amorphous Si18.3Y9.4Sc6.5Ti1.8O64
functional: ML-HSE06
remark: a learned potential made the glass
estimated band gap (tail states included): 5.04 eV

amorphous S oxynitride with 22% N
functional: ML-r²SCAN
remark: a learned potential made the glass
estimated band gap (tail states included): 3.09 eV

amorphous Si70Mg13Ti11Ta6 oxide
functional: ML-r²SCAN
remark: a learned potential made the glass
estimated band gap (tail states included): 3.22 eV

amorphous Si16.8La13.9Ti5O64.3
functional: ML-HSE06
remark: a learned potential made the glass
estimated band gap (tail states included): 4.92 eV

amorphous As33Sb11Se46S10
functional: ML-HSE06
remark: a learned potential made the glass
estimated gap without tail states: 2.11 eV

amorphous Si15.2La14.8Y7O63
functional: ML-HSE06
remark: a learned potential made the glass
estimated band gap (tail states included): 5.61 eV

amorphous Si20Al18.5O49.2N12.3
functional: ML-r²SCAN
remark: a learned potential made the glass
estimated band gap (tail states included): 3.70 eV

amorphous Si27.2Mg5.1Ta4.4O48.7N14.6
functional: ML-HSE06
remark: a learned potential made the glass
estimated band gap (tail states included): 3.89 eV

amorphous Si34.8Y2.2O42.8N20.1
functional: ML-HSE06
remark: a learned potential made the glass
estimated band gap (tail states included): 4.56 eV

amorphous Ga36.2Y4.7Ta1.7O41.4N16.1
functional: ML-HSE06
remark: a learned potential made the glass
estimated band gap (tail states included): 3.39 eV

amorphous Al18.4Mg12.5Ta8.2O60.8
functional: ML-r²SCAN
remark: a learned potential made the glass
estimated band gap (tail states included): 4.02 eV

amorphous Ge19Ga6S71Te4
functional: ML-r²SCAN+D3
remark: a learned potential made the glass
estimated gap without tail states: 1.97 eV

amorphous germanium-antimony-sulfur (47 at.% Ge, 6 at.% Sb and 47 at.% S)
functional: ML-HSE06
remark: a learned potential made the glass
estimated gap without tail states: 1.90 eV

amorphous As16Si6Se78
functional: ML-HSE06
remark: a learned potential made the glass
estimated gap without tail states: 2.26 eV

amorphous Si26.1Y8.7O65.2
functional: ML-r²SCAN
remark: a learned potential made the glass
estimated band gap (tail states included): 4.77 eV

amorphous Si58La36Ti6 oxynitride with 10% N
functional: ML-HSE06
remark: a learned potential made the glass
estimated band gap (tail states included): 4.35 eV

amorphous Si20.8Y12.2Al2.9O64.2
functional: ML-r²SCAN
remark: a learned potential made the glass
estimated band gap (tail states included): 4.69 eV

amorphous Si16Sb15Se33S36
functional: ML-r²SCAN+D3
remark: a learned potential made the glass
estimated gap without tail states: 2.02 eV

amorphous Si50Al30Ta20 oxynitride with 15% N
functional: ML-r²SCAN
remark: a learned potential made the glass
estimated band gap (tail states included): 2.98 eV

amorphous gallium-silicon-tellurium (4 at.% Ga, 11 at.% Si and 85 at.% Te)
functional: ML-HSE06
remark: a learned potential made the glass
estimated gap without tail states: 1.31 eV

amorphous La17.2Al10.6Ta8.8O63.5
functional: ML-r²SCAN
remark: a learned potential made the glass
estimated band gap (tail states included): 4.18 eV

amorphous Si38Y32Sr30 oxynitride with 5% N
functional: ML-r²SCAN
remark: a learned potential made the glass
estimated band gap (tail states included): 3.82 eV

amorphous Sc19.4Ge17.2O63.4
functional: ML-HSE06
remark: a learned potential made the glass
estimated band gap (tail states included): 4.92 eV

amorphous As23Si18Se59
functional: ML-r²SCAN+D3
remark: a learned potential made the glass
estimated gap without tail states: 2.03 eV